These calculated values have been blurred a little, so none is exact.

Checked the approximate r2SCAN transition level above valence band (0/-1) for antisite nitrogen on the boron sublattice (NB) in h-boron nitride (remark: the host may rearrange around N_B(-1)) and got about 4.5 eV.
If you need the transition level above valence band (-1/-2) for Mg on Hf's site next to Mg on Hf's site in monoclinic HfO2 (P21/c) (remark: the host may rearrange around Mg_Hf–Mg_Hf(-1)), approximate PBE0 gives about 2.19 eV.
For the transition level above valence band (+1/0) of Nb on Zr's site next to Y on Zr's site in monoclinic ZrO2 (P21/c), approximate HSE06 yields about 0.69 eV.
Estimated transition level above valence band (+2/0) for fluorine at the oxygen position next to germanium at the aluminum position (FO–GeAl) in alpha-aluminium oxide (approximate r2SCAN): about 3.61 eV.
The transition level above valence band (+1/0) for F on O's site next to N on O's site in α-Al2O3 (R-3c), according to approximate r2SCAN, is about 1.62 eV.
If you need the transition level above valence band (+1/0) for carbon at the gallium position next to a nitrogen vacancy defect (CGa–VN) in wurtzite gallium(III) nitride (#186) (remark: C_Ga–v_N can rearrange into a lower defect), approximate HSE06 gives 3.1 eV.
For the transition level above valence band (0/-2) for aluminum at the zirconium position next to an interstitial hydrogen atom (Al_Zr–H_i) in monoclinic HfZrO4 (HZO) (#7, compositionally ordered alloy), the approximate HSE06 value is 4.35 eV.
Within the approximate PBE0 approximation, the transition level above valence band (+6/+5) for nitrogen at the oxygen position next to silicon at the gallium position (NO–SiGa) in monoclinic gallia (remark: the host may rearrange around N_O–Si_Ga(+6); N_O–Si_Ga(+6) may not be converged; N_O–Si_Ga(+5) is lower with its parts further apart; N_O–Si_Ga(+5) has rearranged away from the named sites; the host may rearrange around N_O–Si_Ga(+5); N_O–Si_Ga(+5) may not be converged) takes the value 1.21 eV.
Using approximate r2SCAN, we find that the transition level above valence band (-3/-4) for boron at the beryllium position next to fluorine at the oxygen position (BBe–FO) in alpha-beryllia (remark: B_Be–F_O(-3) can rearrange into a lower defect; B_Be–F_O(-4) can rearrange into a lower defect; B_Be–F_O(-4) may not be converged; B_Be–F_O can rearrange into a lower defect) is 8.2 eV.
With approximate HSE06, the transition level above valence band (+1/0) for hafnium at the yttrium position next to zirconium at the yttrium position (HfY–ZrY) in cubic yttrium(III) oxide is about 4.4 eV.
Evaluating the transition level above valence band (+2/+1) for As on Ge's site next to P on Ge's site in diamond-cubic Ge (Fd-3m) with approximate r2SCAN gives about 0.13 eV.
The transition level above valence band (+1/0) obtained with approximate HSE06 for scandium at the hafnium position next to scandium at the hafnium position (ScHf–ScHf) in ferroelectric orthorhombic hafnium dioxide (remark: the host may rearrange around Sc_Hf–Sc_Hf(+1)) is 0.24 eV.
Going by approximate HSE06, the transition level above valence band (0/-1) for a nitrogen vacancy defect next to an interstitial hydrogen atom (Vac_N–H_i) in cubic BN (boron nitride) (#216) (remark: v_N–H_i(-1) can rearrange into a lower defect; v_N–H_i can rearrange into a lower defect) should be 5.06 eV.
Checked the approximate r2SCAN transition level above valence band (+1/0) for the antimony–vacancy pair (E center) (SbSi–VSi) in diamond cubic silicon and got 0.25 eV.
If approximate HSE06 is used for Ge vacancy in diamond-cubic Ge (Fd-3m), the resulting transition level above valence band (-2/-3) is about 0.8 eV.
In the approximate PBE0 description of gallium at the tin position next to zinc at the tin position (GaSn–ZnSn) in rutile stannic oxide (#136), the transition level above valence band (-2/-3) is 2.1 eV.
